NbPd3 contact on 6H-SiC(0001) / ML-r²SCAN with HSE06 band edges (remark: this method failed a lab check) / electron barrier: 1.41 eV
SrHf0.75Ge0.25O3/YScO3 on CaTiO3(001) / an ML model of a dielectric-dependent hybrid with spin–orbit coupling (remark: this method failed a lab check) / hole barrier from the first layer into the second: -0.51 eV
rhombohedral ordered NaHg0.5Zn0.5Br2 (space group R-3) / ML-DFT-r2SCAN / estimated band gap: 3.47 eV
orthorhombic ErPt (space group Cmcm) / ML-DFT-r2SCAN / shear modulus: 38.5 GPa
hexagonal Fe3Rh (space group P-6m2), Rh–Fe antisite pair, charge: 0 / ML-DFT-r2SCAN / energy to exchange two nearby atoms: -0.20 eV
Ca3MgO4 (space group Cmmm), Cu on Mg's site / ML-DD-RSH-CAM (remark: further charges may be stable) / transition level above valence band (+1/0): 2.04 eV
a-SiO2/a-HfO2 interface with Zr–Gd oxide interlayer (cation ratio 75:25) / ML-DFT-r2SCAN (remark: a learned potential made the glass; this method failed a lab check; the HfO2 is largely crystalline) / threshold shift: -0.167 V
melt-quenched amorphous In0.52Si0.25B0.23O1.625 / ML-r²SCAN+rVV10 (remark: a learned potential made the glass) / Young's modulus: 82 GPa
triclinic BaMg6Si2As2 (space group P1) / ML-HSEsol / static dielectric constant: 20.2
BiRh15O24 (space group R3) / ML-r²SCAN+U / formation energy: -0.95 eV per atom
cubic Mg14Sc4Ni5Pt2O29 (space group Fd-3m) / ML-r²SCAN, quasi-harmonic to first order / mean linear thermal expansion at 300 K by r2SCAN: 8.0 10⁻⁶/K
Hg2Ni3F10 (space group C2/m) / ML-r²SCAN+U / hole mass: 8.2 m_e
Cu(111)–LaOBr(001) interface / ML-r²SCAN+rVV10 with HSE06 band edges / electron barrier: 1.54 eV
zinc in gold at 400 K / ML-DFT-r2SCAN / free energy of segregation to grain boundaries: -0.18 eV
tetragonal AgGaSe2 (space group I-42d), Pr_Ga center, under the most favorable growth conditions for the defect / ML-r²SCAN+rVV10 with HSE06 band edges (remark: further charges may be stable) / formation energy with Fermi level in mid gap: 1.60 eV
rhombohedral Si3Se4 (space group R-3m), (11-20) face / an ML model of the study of adsorption in HSE06 (starting from r²SCAN's structures) / adsorption energy of S by HSE06: -0.61 eV
KNaLiTlF6 (space group P21), (021) surface, from the bulk band edges / ML-DFT-r2SCAN / ionization energy: 8.25 eV
amorphous Co45Fe35Mo16La4 / ML-DFT-r2SCAN (remark: a learned potential made the glass; the modulus is about 15% above a fully relaxed glass's) / Young's modulus: 138 GPa
monoclinic Na2SrNpCl8 (space group P2/m) / ML-r²SCAN+rVV10 (remark: without LO-TO splitting) / highest zone-center phonon: 293 cm⁻¹
S in Al at 500 K / ML-DFT-r2SCAN / free energy of segregation to grain boundaries: -1.07 eV
monoclinic SrYbI4 (space group P2/m) / ML-r²SCAN+rVV10 / electron effective mass: 0.59 electron masses
monoclinic Mg4Al2Te7 (space group P2_1) / ML-DFT-r2SCAN / shear modulus: 13.8 GPa
trigonal ordered Cs1.5Rb0.5TeO4 (space group P-3m1) / ML-r²SCAN+U (remark: without LO-TO splitting) / highest zone-center phonon: 840 cm⁻¹
triclinic ordered Hg0.125Cd0.875SiAs0.5P1.5 (space group P1), Mg_i center, under the most favorable growth conditions for the defect / ML-r²SCAN with HSE06 band edges (remark: further charges may be stable) / formation energy with Fermi level in mid gap: 2.39 eV
NiSi2(111)/single-layer α-In2Se3 (octahedral In down) contact / ML-r²SCAN+rVV10 / unrelaxed work of separation: 0.80 J/m²
trigonal Ta2C(0001)/monoclinic BiVO4(010) interface / ML-r²SCAN+rVV10 with HSE06 band edges (remark: this method failed a lab check) / electron barrier: 0.35 eV
C16H16N4OS (space group P-1) / ML-r²SCAN+rVV10 / hole mass: 10.1 m_e
TiC(100)/single-layer GaSe contact / ML-r²SCAN+rVV10 / unrelaxed work of separation: 0.40 J/m²
orthorhombic Pb3Ru4O13 (space group Pmma), neutral V_O center, under oxygen-rich conditions / ML-DFT-r2SCAN / formation energy: 0.71 eV
MgCu3Ge2 (space group C2/m) / ML-DFT-r2SCAN / estimated band gap: 0.00 eV
orthorhombic Li8H6IBrO6 (space group Cmcm), temperature: 300 K / ML-DFT-r2SCAN / isotopically pure lattice thermal conductivity: 2.50 W/(m K)
TaVSi (space group Fmmm) / ML-DFT-r2SCAN / estimated band gap: 0.00 eV